ML estimates for known or invented materials

- MgCd2Se3 (Cc), neutral Se vacancy, Se-rich: ML-r2SCAN formation energy 3.18 eV